Estimated by a model fitted to DFT

| Formula | Space group | System | Theory | Result |
|---|---|---|---|---|
| diamond cubic Si | Fd3̄m, cubic | silver–zinc defect pair (Ag_Si–Zn_Si) | ML-HSE06 | binding energy Eb (isolated defects minus complex) for neutral defects 1.8 eV |
| monoclinic HfO₂ | P2₁/c, monoclinic | cobalt–lithium defect pair (Coᵢ–Liᵢ) | estimated HSE06 | binding energy Eb (isolated defects minus complex) for Coᵢ•• + Liᵢ• -> (Coᵢ–Liᵢ)••• -0.34 eV |
| c-In₂O₃ | - | aluminum–molybdenum defect pair (Al_In–Mo_In) | ML-estimated HSE06 | binding energy Eb (isolated defects minus complex) for Al_In× + Mo_In••• -> (Al_In–Mo_In)••• 0.2 eV |
| monoclinic Ga₂O₃ | - | vacancy–nickel defect pair (V_O–Niᵢ) | ML-predicted HSE06 | binding energy Eb (isolated defects minus complex) for V_O•• + Niᵢ• -> (V_O–Niᵢ)••• -0.56 eV |